Neural-network predictions for materials that may not exist (not simulated directly):

Within an ML model of the study of adsorption in HSE06+D4 (starting from r2SCAN's structures), a (101) slab of monoclinic Ti3Co3Si3IrAu3 in Cm, No. 8 is found to have an adsorption energy of HCOO by HSE06+D4 of -2.9 eV.